Machine-learning estimates for possibly hypothetical materials

Within ML-DFT-r2SCAN, La2MgGe2 [P4/mbm] is found to have an elastic constant (C66) of 54.1 GPa.

Within ML-DFT-r2SCAN, Ho2FeGe2 [C2/m] is found to have an elastic constant (C66) of 68.7 GPa.